Surrogate-model predictions

Calculations on a Ti(0001)/HfO2(001) (tetragonal zirconia type) stack with ML-estimated r2SCAN+rVV10 (remark: this method failed a lab check: a work of adhesion's change between two substrates) yield a work of separation of 3.07 J/m².
Calculations on a Mo(110)/TiSi2(111) (C54 type) stack with ML-estimated r2SCAN+rVV10 (remark: this method has passed no lab check, and failed one on pairs that react) yield a work of separation of 3.84 J/m².
Calculations on a cubic PtIn2(111)/cubic Ir(111) stack with ML-estimated r2SCAN+rVV10 yield a work of separation of 3.07 J/m².
Calculations on I4/mmm In(001) on R-3m PdCoO2(01-15) with ML-estimated r2SCAN+rVV10 yield a work of separation of 2.57 J/m².
Calculations on a cubic KZnF3(100)/rhombohedral SrCN2(01-12) stack with ML-estimated r2SCAN+rVV10 yield a work of separation of 1.15 J/m².
With ML-estimated r2SCAN+rVV10, we obtain for Cmcm NiB(111) on P63/mmc Be(0001) a work of separation of 3.35 J/m².
With ML-estimated r2SCAN+rVV10, we obtain for a W(100) [Im-3m]/tetragonal ZnF2(100) stack (remark: this method failed a lab check: work of separation) a work of separation of 2.27 J/m².
With ML-estimated r2SCAN+rVV10, we obtain for a tetragonal BaNb4O6(001)/tetragonal TiSb2(110) stack a work of separation of 1.08 J/m².
With ML-estimated r2SCAN+rVV10, we obtain for a hexagonal Ti(0001)/cubic Rh2P(111) stack a work of separation of 4.49 J/m².
Calculations on P4/mmm SrNb4O6(001) on Pm-3m NdCd(100) with ML-estimated r2SCAN+rVV10 yield a work of separation of 2.04 J/m².
With ML-estimated r2SCAN+rVV10, we obtain for a tetragonal MgGeP2(101)/orthorhombic CsS(010) stack a work of separation of 0.69 J/m².
Calculations on a cubic TmTl(100)/tetragonal Dy2O2Te(101) stack with ML-estimated r2SCAN+rVV10 (remark: this method failed a lab check: work of separation) yield a work of separation of 2.16 J/m².
With ML-estimated r2SCAN+rVV10, we obtain for a K(110)/rhenium diboride-type ReB2(10−10) stack (remark: this method has passed no lab check, and failed one on pairs that react) a work of separation of 1.58 J/m².
With ML-estimated r2SCAN+rVV10, we obtain for F-43m CuCl(110) on Fm-3m CrN(100) a work of separation of 0.87 J/m².
Calculations on a cubic TiIr3(100)/cubic HoTl(111) stack with ML-estimated r2SCAN+rVV10 yield a work of separation of 3.91 J/m².
Calculations on P63/mmc MoSe2(0001) on P4/nbm BaAl2Te4(100) with ML-estimated r2SCAN+rVV10 yield a work of separation of 0.17 J/m².
Calculations on an orthorhombic BiTi8O7(010)/orthorhombic CaAg(111) stack with ML-estimated r2SCAN+rVV10 yield a work of separation of 1.49 J/m².
Calculations on a tetragonal VNi3(001)/tetragonal PrOCl(001) stack with ML-estimated r2SCAN+rVV10 (remark: this method failed a lab check: work of separation) yield a work of separation of 0.82 J/m².
Calculations on a cubic TiC(100)/cubic InSb(110) stack with ML-estimated r2SCAN+rVV10 (remark: this method failed a lab check: work of separation) yield a work of separation of 0.71 J/m².
With ML-estimated r2SCAN+rVV10, we obtain for a cubic Ag(100)/tetragonal Rb2HgO2(101) stack (remark: this method failed a lab check: work of separation) a work of separation of 0.5 J/m².
Calculations on a tetragonal AgIn5Se8(001)/cubic MgO(100) stack with ML-estimated r2SCAN+rVV10 yield a work of separation of 0.48 J/m².
With ML-estimated r2SCAN+rVV10, we obtain for a cubic CsPbBr3(100)/tetragonal NdOCl(001) stack a work of separation of 0.42 J/m².
With ML-estimated r2SCAN+rVV10, we obtain for a hexagonal Ti(0001)/hexagonal PbI2(0001) stack (remark: this method failed a lab check: work of separation) a work of separation of 1.49 J/m².
Calculations on Fdd2 Y3Ge5(010) on P42/nmc ZrO2(001) with ML-estimated r2SCAN+rVV10 (remark: this method failed a lab check: work of separation) yield a work of separation of 1.12 J/m².